{"compound": "ordered Cs₀.₅Na₀.₅Li₃SiO₄", "space_group": "P1", "method": "ML-r2SCAN shifted to the HSE06 gap", "Δn at 589 nm": 0.011}
{"compound": "ZrCd₂Rh₉", "space_group": "P4/mmm", "method": "ML-r²SCAN", "minimum reflectance of the dip [%]": 57}
{"compound": "Li₃Cd₆Po₂Sb₃Se₁₈", "space_group": "P4₂/nnm", "system": "(110) facet, from the bulk band edges", "method": "ML-HSE", "CBM depth below vacuum [eV]": 4.3}
{"compound": "MgMoC", "space_group": "C2/m", "method": "ML-r²SCAN", "rms band velocity at the Fermi level [×10⁵ m/s]": 4.5}
{"compound": "YPt₃Ge", "space_group": "P4mm", "method": "ML-r²SCAN", "Debye temperature (ΘD) [K]": 265}
{"compound": "Eu₃Y₃Pa₃FeO₁₈", "space_group": "Cm", "system": "absolute temperature 300 K", "method": "ML-r2SCAN+U", "anharmonic phonon linewidth as a percentage of phonon frequency (weighted by heat capacity)": 2.7}
{"compound": "AgAlTeSe", "space_group": "I2₁2₁2₁", "method": "ML-r2SCAN+rVV10 and r2SCAN", "Fröhlich coupling constant α for holes": 0.6}
{"compound": "BaZn7In2Ir2", "space_group": "P-62m", "method": "ML-r²SCAN", "product of resistivity and electron mean free path along the most favourable axis [×10⁻¹⁶ Ω m²]": 13}
{"compound": "Co(0001)/B-ended MoB₂(0001) stack", "method": "ML-r2SCAN+rVV10", "remark": "this method failed a lab check", "interfacial work of adhesion (bounded above by 2γ of the metal) [J/m²]": 4.1}
{"compound": "Mg₅PdCu₄", "space_group": "P4/mmm", "method": "ML-r²SCAN", "cohesive energy per atom with spin-orbit coupling (SOC) [eV atom⁻¹]": 3.0}
{"compound": "Al₅P₃Te₃", "space_group": "Cc", "method": "ML-r²SCAN", "C44 [GPa]": 40}
{"compound": "Si13H9FN2O2", "space_group": "P21", "method": "ML-r²SCAN", "r²SCAN energy gap without spin-orbit interaction [eV]": 2.2}